Within ML-r2SCAN+rVV10, hexagonal Ru<sub>7</sub>B<sub>3</sub> (10-10) on top of tetragonal CuGaTe<sub>2</sub> (110) (remark: this method failed a lab check) is found to have an ideal work of separation of 2.36 J m⁻².
cubic TbHg (110) on top of tetragonal GeO<sub>2</sub> (110), lattice match 3 was studied in ML-r2SCAN+rVV10 (remark: this method failed a lab check), where its ideal work of separation equals 2.48 J m⁻².
Within ML-r2SCAN+rVV10, hexagonal CdSe (11-20) on top of trigonal Ge<sub>2</sub>Sb<sub>2</sub>Te<sub>5</sub> (0001) (remark: this method failed a lab check) is found to have an ideal work of separation of 0.27 J m⁻².
Within ML-r2SCAN+rVV10, tetragonal BaHBr (001) on top of tetragonal InGaP<sub>2</sub> (100) [zincblende (110)], lattice match 2 (remark: this method failed a lab check) is found to have an ideal work of separation of 0.29 J m⁻².